ML estimates for known or invented materials (not calculations).

With ML-DFT-HSE06, we obtain for Lu2MgB4HfO12 [Pm] (remark: without LO-TO splitting) an ω<sub>max</sub>(Γ) of 1360 cm^-1.
Calculations on the SiSn (Sn fraction 0.875)/GeSn (Sn fraction 0.0625) interface, strained to Ge (110) with ML-HSE06 with spin–orbit coupling (remark: this method failed a lab check) yield a valence band offset E<sub>v</sub>(Si<sub>0.125</sub>Sn<sub>0.875</sub>) − E<sub>v</sub>(Ge<sub>0.9375</sub>Sn<sub>0.0625</sub>) of 0.30 eV.
With ML-r²SCAN+U, we obtain for monoclinic F6 Mg1 Mn1 Na2 [Pm] (remark: without LO-TO splitting) an ω<sub>max</sub>(Γ) of 512 cm^-1.
Calculations on K3CeF7 [Cm] with ML-DFT-r2SCAN yield a modulus of elasticity in shear of 14.5 GPa.
Calculations on tetragonal Hf1 La2 N2 Se2 [I4/mmm] with ML-DFT-r2SCAN yield an ε<sub>s</sub> of 41.9.
Calculations on orthorhombic Cu1 Na1 S2 Se1 Zr1 [Cmcm] with ML-r²SCAN and r²SCAN+rVV10 yield an ε<sub>inf</sub> of 8.2.
With ML-DFT-HSE06, we obtain for Sr23Ca8YO32 [P4/mmm] an estimated E<sub>gap</sub> of 0.00 eV.
With ML-RPBE, we obtain for hexagonal Mg1 Zn3(0001) surface [P6<sub>3</sub>/mmc] a RPBE adsorption energy of O of -0.31 eV.
Calculations on the point defect Cl<sub>Se</sub> in orthorhombic Pt1 Se1 Sn1 [Pca2<sub>1</sub>] with ML-DFT-HSE06 (remark: further charges may be stable) yield an ε(+1/0) − E<sub>v</sub> of 0.60 eV.
Calculations on a Pd/AlGaN<sub>2</sub>(000-1) Schottky junction with ML-r²SCAN with HSE06 band edges (remark: this method failed a lab check) yield a Φ<sub>Bn</sub> of 2.43 eV.
Calculations on monoclinic Ca2 Cu2 Hf1 Se5(1 0 -1) surface [C2/m] with ML-r²SCAN+rVV10 yield a surface energy σ of 0.47 J/m^2.
Calculations on amorphous Si66Ta24La10 oxide with ML-DFT-HSE06 (remark: a learned potential made the glass) yield an estimated E<sub>g</sub> (with band tails) of 5.30 eV.